Neural-network predictions for materials that may not exist (not simulated directly)

Task: estimate the ML-r2SCAN+rVV10 result for Pt(001) on NiSi(210) (MnP structure) (remark: this method failed a lab check).
Answer: work of separation W_sep 4.45 J m-2

Q: What does ML-r2SCAN+rVV10 give for CuPd(110) on SiO2(110) (rutile structure) (remark: this method failed a lab check)?
A: The work of separation W_sep is 1.01 J m-2.

Task: estimate the ML-r2SCAN+rVV10 result for Rh(111) on Ca-ended CaTiO3(010) (orthorhombic perovskite structure) (remark: this method failed a lab check).
Answer: work of separation W_sep 1.20 J m-2

Task: estimate the ML-r2SCAN+rVV10 result for Ti(0001) on top of rock salt-structured ZrN(001) (remark: this method failed a lab check).
Answer: work of separation W_sep 3.30 J m-2

Q: What does ML-r2SCAN+rVV10 give for Pb(001) on top of CuAl2-structured Mo2B(101) (remark: this method failed a lab check)?
A: The work of separation W_sep is 2.30 J m-2.

Task: estimate the ML-r2SCAN+rVV10 result for Co(0001) on top of Si-terminated caesium chloride-structured RuSi(111) (remark: this method failed a lab check).
Answer: work of separation W_sep 3.53 J m-2

Task: estimate the ML-r2SCAN+rVV10 result for Tl(0001) on top of orthorhombic perovskite-structured LaInO3(100) (remark: this method failed a lab check).
Answer: work of separation W_sep 0.72 J m-2

Q: What does ML-r2SCAN+rVV10 give for In(101) on top of Fe2P-structured Pd2Si(0001) (remark: this method failed a lab check)?
A: The work of separation W_sep is 2.07 J m-2.

Q: What does ML-r2SCAN+rVV10 give for Cu(001) on top of cubic perovskite-structured SrMoO3(110) (remark: this method failed a lab check)?
A: The work of separation W_sep is 1.59 J m-2.

Q: What does ML-r2SCAN+rVV10 give for Rh(111) on V2C(110) (ζ-Fe2N structure) (remark: this method failed a lab check)?
A: The work of separation W_sep is 4.99 J m-2.

Task: estimate the ML-r2SCAN+rVV10 result for Pb(001) on SiO2(101) (α-cristobalite structure) (remark: this method failed a lab check).
Answer: work of separation W_sep 0.19 J m-2

Q: What does ML-r2SCAN+rVV10 give for Mo(110) on top of CuAl2-structured W2B(101) (remark: this method failed a lab check)?
A: The work of separation W_sep is 5.43 J m-2.